Compound  Space group  System  Method  Remark  Result
CeCs₂N₂  P3̄m1, No. 164  -  ML-HSE06  -  formation energy -0.42 eV atom⁻¹
C₂Cs₂Pd  P3̄m1, No. 164  (213̄0)-oriented surface, from the bulk band edges  ML-HSE06  -  ionization potential 2.98 eV
Nb2La3Hg2C4  P-3m1  (0001) surface  ML-RPBE  -  CO adsorption energy (RPBE) -0.17 eV
Co₀.₅₆W₀.₁₉Fe₀.₁₉Ta₀.₀₆ glass  -  -  ML-r2SCAN  a learned potential made the glass  E_form 0.19 eV atom⁻¹
Pd  P6₃/mmc, No. 194  dilute Te dopant  ML-r2SCAN  -  E_sol relative to the pure solute element -0.80 eV
Al₅BaCuPt  Imm2, No. 44  (001)-oriented surface  ML-r2SCAN  -  E_vac − E_F 2.73 eV
amorphous Se61Ti20P19 oxide  -  -  ML-r2SCAN+rVV10  a learned potential made the glass  Young's modulus 48.8 GPa
LiMoO₄Rb  P6₃, No. 173  (112̄0)-oriented surface  ML-r2SCAN  -  ionization potential 6.87 eV
MoSi₂N₄ monolayer/Sb(011̄2) interface  -  -  ML-r2SCAN+rVV10 with HSE06 band edges  this method failed a lab check  Schottky barrier height for electrons 0.47 eV
amorphous Sb6S40Se54  -  -  ML-r2SCAN+rVV10  a learned potential made the glass  density ρ 3.51 g/cm^3
Zr2RuZn3  Fddd  -  ML-r2SCAN  -  bulk modulus K 131 GPa
NbPt2 on Ga2AsSb(001)  -  -  ML-r2SCAN  -  interfacial energy 0.80 J/m^2
KLiFe2Br4Cl4  C2/m  -  ML-r2SCAN+U+rVV10  -  effective mass of electrons 31 mₑ
amorphous Y₀.₄Si₀.₃₂Al₀.₂₈O₁.₆₆  -  -  ML-HSE06  a learned potential made the glass  predicted energy gap including band tails 5.57 eV
Pt(111) in contact with Li₃PO₄(010)  -  -  ML-r2SCAN+rVV10 with HSE06 band edges  -  Schottky barrier height for electrons 5.10 eV
FFeO₄Sr  C2/m, No. 12  -  ML-HSE06  -  predicted band gap 2.13 eV